Li2Y12MnCu10Ge3 (space group Amm2) by ML-r²SCAN → DOS at E_F 0.571 per eV per atom
Al2Co2Sc12Zn (space group #5) by ML-r²SCAN → DOS at E_F 0.76 per eV per atom